# Properties predicted by machine learning for materials that may not exist (not calculations)

amorphous GeSbS (atomic ratio Ge:Sb:S = 28:16:56) by ML-r²SCAN+D3 (remark: a learned potential made the glass) -> predicted Eg excluding tail states 1.82 eV
GaInBa₂O₅ (space group Imma, orthorhombic), indium-site magnesium, optimal growth conditions for forming the defect by ML-r²SCAN with HSE06 band edges (remark: further charges may be stable) -> midgap formation energy -0.01 eV